Estimates from a network trained on simulations (not first-principles results)

Zr2Co2Ir2ZnAl (P-4m2)
functional: ML-r2SCAN, quasi-harmonic to first order
mean linear thermal expansion coefficient at 300 K from r2SCAN: 9 ppm/°C

MnNi4 (#65)
functional: ML-r2SCAN, quasi-harmonic to first order
mean linear thermal expansion coefficient at 300 K from r2SCAN: 11 ppm/°C

AlGeSi4Ti3 (#63)
functional: ML-r2SCAN, quasi-harmonic to first order
mean linear thermal expansion coefficient at 300 K from r2SCAN: 10 ppm/°C

Hf3O8Sn (#121)
functional: ML-r2SCAN, quasi-harmonic to first order
mean linear thermal expansion coefficient at 300 K from r2SCAN: 11 ppm/°C

Ba2Ca2Pd (#160)
functional: ML-DFT-r2SCAN
direction-averaged coefficient of linear thermal expansion (CLTE) at 300 K: 18 ppm/°C

LaPd4P2 (P42/mnm)
functional: ML-r2SCAN, quasi-harmonic to first order
mean linear thermal expansion coefficient at 300 K from r2SCAN: 13 ppm/°C

SrCoRuO5 (P21/c)
functional: ML-DFT-r2SCAN
direction-averaged coefficient of linear thermal expansion (CLTE) at 300 K: 7 ppm/°C

L21 Co2SiZr
functional: ML-r2SCAN, quasi-harmonic to first order
mean linear thermal expansion coefficient at 300 K from r2SCAN: 9 ppm/°C